Surrogate-model predictions

Q: What does surrogate r2SCAN+rVV10 give for cubic SnF3(100)/tetragonal calcium hydride chloride (001)?
A: The separation work is 0.44 J m⁻².

Task: estimate the surrogate r2SCAN+rVV10 result for fcc platinum(110)/hexagonal SrAg5(0001).
Answer: separation work 3.39 J m⁻²

Q: What does surrogate r2SCAN+rVV10 give for cubic zirconium dodecaboride (111)/orthorhombic BaPd(010)?
A: The separation work is 2.09 J m⁻².

Task: estimate the surrogate r2SCAN+rVV10 result for bcc lithium(100)/Ruddlesden-Popper Ca3Ti2O7(100) (remark: this method failed a lab check: work of separation).
Answer: separation work 1.05 J m⁻²

Q: What does surrogate r2SCAN+rVV10 give for tetragonal Mo5Ge3(110)/hexagonal ruthenium(10-10)?
A: The separation work is 4.78 J m⁻².

Q: What does surrogate r2SCAN+rVV10 give for anti-ThCr2Si2-type Gd2BiO2(001)/orthorhombic La3TaO7(001) (remark: this method failed a lab check: work of separation)?
A: The separation work is 2.05 J m⁻².

Task: estimate the surrogate r2SCAN+rVV10 result for fcc gold(110)/hexagonal LaGa2(10-11).
Answer: separation work 2.59 J m⁻²

Q: What does surrogate r2SCAN+rVV10 give for tetragonal CoPt(001)/orthorhombic YCuS2(001) (remark: this method failed a lab check: work of separation)?
A: The separation work is 1.86 J m⁻².